ML estimates (not simulated directly):

Si0.68Mg0.21Ta0.11O1.27N0.38 glass
functional: ML-r²SCAN
remark: a learned potential made the glass
predicted electronic gap counting tail states: 3.03 eV

ScV2Si2C (space group P4/mmm), (102) surface
functional: ML-r²SCAN
E_vac − EF: 4.18 eV

sodium lithium magnesium germanide (NaLiMgGe) (space group F-43m)
functional: ML-HSE
predicted band-gap energy: 0.40 eV

sodium calcium indium phosphide (Na3Ca3InP4) (space group P6_3mc)
functional: ML-r²SCAN
total (electronic + ionic) dielectric constant: 15.5

CrTi2(TaO4)3 (space group P-1)
functional: ML-r2SCAN+U
hole mass: 11.3 m_e

zinc manganese selenide (Zn3MnSe4) (space group I-42m)
functional: ML-r²SCAN
remark: without LO-TO splitting
highest Γ-point phonon frequency: 230 cm-1

cesium lithium sulfide (CsLiS) (space group P4/nmm), 300 K
functional: ML-r²SCAN
phonon thermal conductivity of the isotopically pure crystal: 1.81 W/m·K

ErPtGa2 (space group Cmcm)
functional: ML-r²SCAN
elastic shear modulus: 59 GPa

rubidium thorium bromide (Rb2ThBr6) (space group P2_1/c)
functional: ML-r2SCAN+rVV10
predicted band-gap energy: 4.51 eV

hexagonal vanadium phosphide (10-10)/polar orthorhombic zirconia(110) junction, fit 2
functional: ML-r2SCAN+rVV10
remark: this method failed a lab check
W_sep: 1.22 J m-2

ScCd8Si7Sb16 (space group I-4), (101) surface
functional: ML-r²SCAN
E_surf: 0.49 J m-2

rubidium scandium zirconium sulfide (Rb2Sc2ZrS6) (space group C2/m), (0 0 1) face, from the bulk band edges
functional: ML-r2SCAN+rVV10
valence band maximum below the vacuum level: 2.08 eV

Si70N25O5 glass (at.%, 2.254 g/cc)
functional: ML-r2SCAN+rVV10
remark: a learned potential made the glass
Young's modulus E: 118 GPa

CdZnGaAsS2 (space group P3m1), vacant S site
functional: ML-DD-RSH-CAM
remark: further charges may be stable
(0/1−) acceptor level above the valence band: 1.89 eV

InP0.25As0.75/Al0.9375In0.0625As heterojunction on GaAs(001)
functional: ML-HSE06 with spin–orbit coupling
remark: this method failed a lab check
barrier height for electrons going from InAs0.75P0.25 to In0.0625Al0.9375As: 0.67 eV

BiZnPO (space group R-3m)
functional: an ML model of an optimally tuned hybrid
predicted band-gap energy: 0.64 eV

EuGe2I6 (space group C2/m)
functional: ML-r2SCAN+rVV10
me*: 0.46 m_e

ZrO2–La2O3 glass (89.5 mol% ZrO2, 10.5 mol% La2O3)
functional: ML-r2SCAN+rVV10
remark: a learned potential made the glass
mass density (ρ): 5.66 g/cm³

Ba-Pd-Ag-Bi compound Ba2Pd4AgBi3 (space group P-4m2)
functional: ML-r²SCAN
bulk modulus B: 70 GPa

a-TiZrSe4 deposited on indium arsenide
functional: ML-r2SCAN with hybrid band edges
remark: a learned potential made the glass; this method failed a lab check
conduction band offset (CBO, barrier for electrons): 1.89 eV

Ta62Mg16B22 glass (at.%)
functional: ML-r²SCAN
remark: a learned potential made the glass; the modulus is about 15% above a fully relaxed glass's
Young's modulus E: 148 GPa

In0.25Ga0.75As0.25Sb0.75/In0.9375Al0.0625As0.4375Sb0.5625 heterojunction on GaSb(110)
functional: ML-HSE06 with spin–orbit coupling
remark: this method failed a lab check
barrier height for electrons going from In0.25Ga0.75As0.25Sb0.75 to In0.9375Al0.0625As0.4375Sb0.5625: -0.07 eV

solid solution of mercury in aluminum at a temperature of 850 K
functional: ML-r²SCAN
ΔG_seg at grain boundaries: -0.42 eV

Y2HfTe4S (space group R-3)
functional: ML-r²SCAN
elastic shear modulus: 18.4 GPa